Surrogate-model predictions

quartz (SiO2) [P3221], magnesium replacing a silicon atom next to substitutional rhenium on the silicon sublattice by surrogate HSE06 (remark: shallow levels aren't counted) => energy of the -1/-2 transition above the valence band top 6.28 eV
c-Si, nearest-neighbor pair of a Cu_i interstitial and a vacant Si site by ML-HSE06 => charge-conserving binding energy for v_Si(-2) + Cu_i(+1) → v_Si–Cu_i(-1) 2.03 eV